Estimates, from a fitted model

Columns: ML-estimated formation enthalpy per atom [eV/atom]; ML-estimated melting point [K]; ML-estimated Debye temperature [K]
PbI4 = -0.32, 518, 96.7
KCsCl2 = -2.3, 924, 176
Ho2Mn3 = -0.13, 1368, 273
Na3MoN3 = -0.47, 1033, 389
K2RbYReF10 = -3.2, 954, 275
Cu3Al = -0.18, 1300, 334
NiH4Br2O2 = -0.9, 585, 250
SrGeN2 = -0.79, 1807, 402
Cs3Rb(WO4)2 = -2.4, 1127, 167
Mg0.05Ga1.95F3 = -2.4, 622, 254
HoNiS2 = -1.5, 1617, 304
LaAl0.23Ni4.77 = -0.28, 1606, 371
PbTiO4 = -2.1, 1538, 433
antimony(V) bromide (SbBr5) = -0.47, 317, 107
Eu2Pt2O7 = -2.0, 1852, 367
selenium hydride (H2Se) = -0.06, 298, 166
HgPb2Cl10 = -0.77, 449, 128
Rb4CuBr6 = -1.6, 728, 130
ScCl (P42/ncm) = -1.7, 1286, 310
Cs2NaSmBr6 = -2.2, 1021, 142
Cu3AgS3 (No. 14) = -0.23, 1002, 237
V4P3 (No. 12) = -0.8, 1966, 554
Ca2WO4 = -2.9, 1998, 432
KPdBr3 = -1.1, 679, 138